Neural-network predictions for real and hypothetical materials (not simulated directly):

We ran ML-DFT-r2SCAN on ScTi₂Co in C2/m and found that its average volume per atom is 16.9 Å3/atom.
When F on O's site in Sr2ZnPdO5 in Cmc21 is calculated with ML-r2SCAN with HSE06 band edges (remark: further charges may be stable), the (+1/0) charge transition level below the CBM is 0.80 eV.